Approximate values: calculated results with some random noise added.

In the case of the Fe<sub>Ga</sub>–Li<sub>Ga</sub> pair in wurtzite gallium nitride (#186), the donor level (+1/0) above E<sub>v</sub> from approximate DFT-r2SCAN is 0.33 eV.
In the approximate DFT-r2SCAN description of diffusion of the In<sub>Rh</sub>-V<sub>Rh</sub> complex in fcc rhodium, the E<sub>bind</sub> of the vacancy-impurity complex (attractive if > 0) is about 0.2 eV.
With approximate DFT-r2SCAN, the Gibbs energy of GB segregation for Mo in the Cu matrix (T = 750 K) is about -0.31 eV.
The approximate DFT-r2SCAN number for the highest solute-jump saddle-point energy E<sub>sp</sub> of P migration by the vacancy mechanism in Si3N4 (P63/m, β-phase, on N's site, paired with a vacancy of N, charge +1) (remark: At the highest saddle the closed shell isn't the lowest electronic state) is about 2.92 eV.
In approximate r2SCAN+rVV10 with HSE06 band edges, the valence band offset (film relative to the substrate) associated with AlF<sub>3</sub>(10-14) deposited on CuInSe<sub>2</sub>(110) is -7.5 eV.
